Calculated results with some random noise added

- CuAu-type InGaAs2, C_As-H_i pair, an ordered alloy: approximate HSE06 complex binding energy for total charge 0 1.67 eV
- monoclinic HfO2, interstitial N atom directly beside the Nb_Hf substitutional defect: approximate HSE06 (remark: Nb_Hf–N_i can rearrange into a lower defect; N_i can rearrange into a lower defect) binding energy (positive if they attract) (Nb_Hf(+1) + N_i(+1) → Nb_Hf–N_i(+2)) 0.05 eV
- 4H-SiC, complex of aluminum replacing a silicon atom and an Al_Si substitution: approximate HSE06 binding energy when E_F lies at the valence band's top 0.42 eV
- theta-Al2O3, Ga_Al-Mg_Al pair: approximate HSE06 complex binding energy for total charge +1 -0.05 eV
- bixbyite In2O3, O vacancy in the first coordination shell of Zr at a site normally held by In: approximate HSE06 binding energy (positive if they attract) (between neutral defects) -0.06 eV
- β-Ga2O3, substitutional Li on the Ga site adjacent to substitutional F on the O site: approximate HSE06 binding energy (positive if they attract) (F_O(+1) + Li_Ga(0) → F_O–Li_Ga(+1)) 1.27 eV
- diamond, Be_C substitutional defect as a nearest neighbour of substitutional O on the C site: approximate HSE06 fixed-charge binding energy (q = +1) 4.81 eV
- silicon, fluorine atom at an interstitial site beside indium substituting for silicon: approximate HSE06 binding energy in the neutral charge state 2.05 eV